# Predictions of a model fitted to DFT for possibly hypothetical materials (not first-principles results)

Ba2NiB2O6 (space group R-3m, No. 166)
functional: ML-GW (G₀W₀@r2SCAN)
predicted direct band gap: 5.57 eV

Sn2Na2Se3 (space group C2/c, No. 15)
functional: ML-r2SCAN+rVV10
predicted direct band gap: 1.22 eV

Nb2LuRb3O8 (space group P-3m1, No. 164)
functional: ML-HSE06
predicted direct band gap: 6.00 eV

InTiSc3GeS10 (space group P2/m, No. 10)
functional: ML-r2SCAN+rVV10
predicted direct band gap: 0.83 eV

Mg3Al3VOs2O12 (space group Cc)
functional: ML-r2SCAN+U
predicted direct band gap: 1.50 eV

HgCdZn(OH)O2Cl (space group P-1)
functional: ML-HSE06+D3
predicted direct band gap: 2.83 eV

Cd2SnCl6 (space group P-31m)
functional: ML-r2SCAN+rVV10
predicted direct band gap: 3.36 eV

Ra2PO2Mg2H (space group Cmc21)
functional: ML-r2SCAN+rVV10
predicted direct band gap: 2.27 eV